Q: What does ML-HSE06 give for the (0001) facet of BaGeO8V2 (P-3) (from the bulk band edges)?
A: The ionisation energy is 6.57 eV.

Q: What does ML-HSE06 give for the (10-2) surface of Mn2SnS2Br2 (P21/c) (from the bulk band edges)?
A: The ionisation energy is 5.90 eV.

Task: estimate the ML-r²SCAN result for the (010) facet of CrO4Sr (Cmcm) (from the bulk band edges).
Answer: ionisation energy 7.87 eV

Q: What does ML-HSE06 give for the (010) surface of Zn2ScO2N (Cmc21) (from the bulk band edges)?
A: The ionisation energy is 6.33 eV.

Task: estimate the ML-HSE06 result for the (31-1) surface of Ca3In2IrPdO10 (C2/m) (from the bulk band edges).
Answer: ionisation energy 5.70 eV

Q: What does ML-HSE06 give for the (100) facet of LaO8Sb2Sc (I-4m2) (from the bulk band edges)?
A: The ionisation energy is 8.44 eV.

Task: estimate the ML-HSE06 result for the (01-12) facet of BaF6Mn (R-3) (from the bulk band edges).
Answer: ionisation energy 10.47 eV

Task: estimate the ML-HSE06 result for the (110) facet of Au2PS4SbSn (P1) (from the bulk band edges).
Answer: ionisation energy 5.79 eV

Q: What does ML-HSE06 give for the (110) surface of KNiF3 (Pm-3m) (from the bulk band edges)?
A: The ionisation energy is 8.93 eV.

Task: estimate the ML-r2SCAN+rVV10 result for the (100) surface of Rb2TlBiBr6 (P21/c) (from the bulk band edges).
Answer: ionisation energy 5.84 eV

Q: What does ML-r²SCAN give for the (311) facet of CdCr2S4 (Fd-3m) (from the bulk band edges)?
A: The ionisation energy is 5.93 eV.

Q: What does ML-HSE06 give for the (001) surface of CuAl3P2S2 (P-4m2) (from the bulk band edges)?
A: The ionisation energy is 5.68 eV.